SrCa3Pd (#31) was studied in ML-r²SCAN, where its vibrational free energy (50 K) equals 19 meV/atom.
Within ML-r²SCAN, Sr3Ta6Si4O26 (#189) is found to have a vibrational free energy (50 K) of 76 meV/atom.
Within ML-r²SCAN, YNdIrO6 (P-31c) is found to have a vibrational free energy (50 K) of 62 meV/atom.
Within ML-r2SCAN+rVV10, NaCu2TaSe4 (#111) is found to have a vibrational free energy (50 K) of 27 meV/atom.
Ga2SiO (#115) was studied in ML-r²SCAN, where its vibrational free energy (50 K) equals 45 meV/atom.
NaTaO3 (#12) was studied in ML-r²SCAN, where its vibrational free energy (50 K) equals 64 meV/atom.
Within ML-r²SCAN, MnAu5 (#25) is found to have a vibrational free energy (50 K) of 16 meV/atom.
Within ML-r2SCAN+U, Ca2HfMoO6 (#14) is found to have a vibrational free energy (50 K) of 61 meV/atom.
GdTl3V2Ga4O14 (P21/m) was studied in ML-r²SCAN, where its vibrational free energy (50 K) equals 61 meV/atom.
ZnScO4 (#13) was studied in ML-r²SCAN, where its vibrational free energy (50 K) equals 65 meV/atom.
Within ML-r2SCAN+rVV10, Na4La2Y6S9O3 (#139) is found to have a vibrational free energy (50 K) of 37 meV/atom.
Within ML-r²SCAN, PrSnGe (#63) is found to have a vibrational free energy (50 K) of 20 meV/atom.
Ac3Bi2BO3F12 (#150) was studied in ML-r²SCAN, where its vibrational free energy (50 K) equals 52 meV/atom.
BeScAlS4 (#74) was studied in ML-r²SCAN, where its vibrational free energy (50 K) equals 53 meV/atom.
Cr5SnS8 (Cm) was studied in ML-r2SCAN+rVV10, where its vibrational free energy (50 K) equals 43 meV/atom.
Within ML-r²SCAN, ScZr3 (Pm-3m) is found to have a vibrational free energy (50 K) of 25 meV/atom.
CaMg2As2 (#11) was studied in ML-r2SCAN+rVV10, where its vibrational free energy (50 K) equals 34 meV/atom.
KMgCl3 (#194) was studied in ML-r2SCAN+rVV10, where its vibrational free energy (50 K) equals 29 meV/atom.
CrGe3O9 (#14) was studied in ML-r²SCAN, where its vibrational free energy (50 K) equals 81 meV/atom.
Tl2Au2Si2Se6 (#12) was studied in ML-r2SCAN+rVV10, where its vibrational free energy (50 K) equals 25 meV/atom.
Within ML-r²SCAN, La2CeYTi2O10 (Pm) is found to have a vibrational free energy (50 K) of 59 meV/atom.
Within ML-r2SCAN+U, Ni2AlClO6 (#146) is found to have a vibrational free energy (50 K) of 79 meV/atom.
Ca2Ga2O5 (#46) was studied in ML-r²SCAN, where its vibrational free energy (50 K) equals 63 meV/atom.
Within ML-r²SCAN, Ti9Se2 (#55) is found to have a vibrational free energy (50 K) of 37 meV/atom.
ScIn2F9 (#204) was studied in ML-r²SCAN, where its vibrational free energy (50 K) equals 49 meV/atom.
Within ML-r²SCAN, ZrSi2P2 (#164) is found to have a vibrational free energy (50 K) of 50 meV/atom.
TaGa3P2Se2 (#115) was studied in ML-r²SCAN, where its vibrational free energy (50 K) equals 37 meV/atom.
Ca3(BO3)Sb (#151) was studied in ML-r²SCAN, where its vibrational free energy (50 K) equals 68 meV/atom.
CaFeCrO4 (#91) was studied in ML-r2SCAN+U, where its vibrational free energy (50 K) equals 68 meV/atom.
SrTe2O5 (#2) was studied in ML-r²SCAN, where its vibrational free energy (50 K) equals 57 meV/atom.
Within ML-r²SCAN, Sr2WO4(O2) (#14) is found to have a vibrational free energy (50 K) of 62 meV/atom.
Within ML-r²SCAN, CsLiTiO3 (C2/c) is found to have a vibrational free energy (50 K) of 62 meV/atom.